AuTaS3 in Cmcm was studied in ML-DFT-r2SCAN, where its reflectance (650 nm) equals 35.9 %.